Surrogate-model predictions

Calculations on the Al-Se pair (AlSi–SeN) in β-silicon nitride [P6₃/m] with surrogate DFT-HSE06 (remark: shallow levels aren't counted) yield an E_CBM - E(0/2−) of 0.54 eV.
Calculations on the C-Y pair (CN–YGa) in gallium nitride with surrogate DFT-HSE06 (remark: shallow levels aren't counted) yield an E(3+/0) - E_VBM of 0.31 eV.
Calculations on V_N-mediated Te_N diffusion in aluminum nitride (doubly positive) with ML-predicted DFT-r2SCAN yield a migration barrier of 4.83 eV.
Calculations on B on Hf's site next to interstitial C in monoclinic HfO2 [P21/c] with ML-predicted DFT-HSE06 (remark: shallow levels aren't counted) yield an E(−/3−) - E_VBM of 4.14 eV.
With estimated DFT-HSE06, we obtain for As on Ti's site next to C on O's site in anatase TiO2 [I41/amd] a binding energy of the complex (positive if bound) for As_Ti⁺ + C_O⁴⁺ ⇌ (As_Ti–C_O)⁵⁺ of 0.88 eV.
Calculations on interstitial Zn diffusion in carbon [Fd3̄m] (diamond-cubic, net charge 0) with ML-DFT-r2SCAN yield a migration barrier of 1.75 eV.
Calculations on interstitial C diffusion in magnesium oxide (doubly negative) with ML-DFT-HSE06 yield a migration barrier of 2.28 eV.
With ML-estimated DFT-HSE06, we obtain for the F-vacancy pair (FSe–VW) in 2H-tungsten diselenide (remark: shallow levels aren't counted) an E(−/2−) - E_VBM of 0.95 eV.
With ML-predicted DFT-HSE06, we obtain for interstitial Be next to interstitial F in CaF2 [Fm-3m] a binding energy of the complex (positive if bound) for neutral defects of 5.29 eV.
Calculations on interstitial Ge diffusion in tungsten disulfide [P6₃/mmc] (bulk 2H, net charge 0) with ML-DFT-r2SCAN yield a migration barrier of 1.01 eV.
With surrogate DFT-HSE06, we obtain for Al migration by the interstitial mechanism in SrTiO3 [I4/mcm] (tetragonal, charge +1) a migration barrier of 1.19 eV.
Calculations on the La-Ti pair (LaHf–TiZr) in HZO [Pc] (an ordered alloy) with estimated DFT-HSE06 (remark: shallow levels aren't counted) yield an E(−/2−) - E_VBM of 4.01 eV.
Calculations on the S-Ta pair (SO–TaGa) in IGZO [P2/m] (an ordered alloy) with ML-predicted DFT-HSE06 (remark: shallow levels aren't counted) yield an E(4+/2+) - E_VBM of 0.62 eV.
Calculations on the Cl-Cl pair (ClO–ClO) in sinoite (disilicon dinitride oxide) with ML-predicted DFT-HSE06 yield a binding energy of the complex (positive if bound) for neutral defects of 2.09 eV.
With ML-estimated DFT-HSE06, we obtain for the Al-Si pair (AlGe–SiGe) in α-quartz germanium dioxide a binding energy of the complex (positive if bound) for Al_Ge⁺ + Si_Ge⁰ ⇌ (Al_Ge–Si_Ge)⁺ of 0.24 eV.
Calculations on the B-Mo pair (BSn–MoSn) in rutile tin dioxide [P4₂/mnm] with ML-DFT-HSE06 yield a binding energy of the complex (positive if bound) for neutral defects of 2.56 eV.
Calculations on C on B's site next to Se on N's site in h-BN [P63/mmc] with ML-estimated DFT-HSE06 yield a binding energy of the complex (positive if bound) for C_B⁰ + Se_N⁺ ⇌ (C_B–Se_N)⁺ of 0.72 eV.
With ML-predicted DFT-HSE06, we obtain for the Cl-Sr pair (ClAs–SrGa) in gallium arsenide (remark: shallow levels aren't counted) an E(+/−) - E_VBM of 1.24 eV.
With estimated DFT-HSE06, we obtain for the Te-Co pair (Te_Si–Coᵢ) in 4H-silicon carbide (remark: shallow levels aren't counted) an E(3+/2+) - E_VBM of 1.31 eV.
Calculations on V_Zn-mediated As_Zn diffusion in zinc telluride (singly positive) with ML-predicted DFT-r2SCAN yield a migration barrier of 1.92 eV.
With ML-predicted DFT-HSE06, we obtain for B on Ga's site next to a vacancy of O in beta-Ga2O3 [C2/m] a binding energy of the complex (positive if bound) for neutral defects of 0.08 eV.
Calculations on the Ta-Zr pair (TaAl–ZrAl) in α-alumina [R3̄c] with ML-estimated DFT-HSE06 yield a binding energy of the complex (positive if bound) for neutral defects of 1.52 eV.
Calculations on the In-Mn pair (In_Al–Mnᵢ) in rhombohedral lanthanum aluminate [R3̄c] with ML-DFT-HSE06 yield a binding energy of the complex (positive if bound) for In_Al⁰ + Mnᵢ⁰ ⇌ (In_Al–Mnᵢ)⁰ of 0.16 eV.
Calculations on Te migration by the interstitial mechanism in Y2O3 [Ia-3] (bixbyite, charge 0) with ML-predicted DFT-r2SCAN yield a migration barrier of 1.11 eV.
Calculations on the Te-N pair (Te_Ge–Nᵢ) in germanium with ML-DFT-HSE06 yield a binding energy of the complex (positive if bound) for Te_Ge²⁺ + Nᵢ⁻ ⇌ (Te_Ge–Nᵢ)⁺ of 1.09 eV.
Calculations on interstitial Pt diffusion in gallium antimonide (singly positive) with ML-predicted DFT-r2SCAN yield a migration barrier of 0.42 eV.
Calculations on the Ag-H pair (Ag_In–Hᵢ) in indium phosphide with surrogate DFT-HSE06 yield a binding energy of the complex (positive if bound) for Ag_In²⁻ + Hᵢ⁺ ⇌ (Ag_In–Hᵢ)⁻ of 1.33 eV.
With ML-estimated DFT-HSE06, we obtain for the Pt-Co pair (Pt_Si–Coᵢ) in silicon a binding energy of the complex (positive if bound) for neutral defects of 1.24 eV.
Calculations on the As-Cu pair (AsSc–CuSc) in C-type scandium oxide with surrogate DFT-HSE06 yield a binding energy of the complex (positive if bound) for As_Sc²⁺ + Cu_Sc⁺ ⇌ (As_Sc–Cu_Sc)³⁺ of 0.22 eV.
Calculations on the Na-Cu pair (Na_Si–Cuᵢ) in quartz (silica) [P3₂21] with ML-DFT-HSE06 yield a binding energy of the complex (positive if bound) for Na_Si⁺ + Cuᵢ⁺ ⇌ (Na_Si–Cuᵢ)²⁺ of 1.95 eV.
With surrogate DFT-HSE06, we obtain for the Si-Ta pair (SiO–TaZr) in baddeleyite (zirconia) a binding energy of the complex (positive if bound) for Fermi level at the host's own trapped hole's level of -0.79 eV.
With ML-DFT-HSE06, we obtain for the In-P pair (InSi–PO) in zircon-type hafnium silicate (remark: shallow levels aren't counted) an E(4+/2+) - E_VBM of 2.17 eV.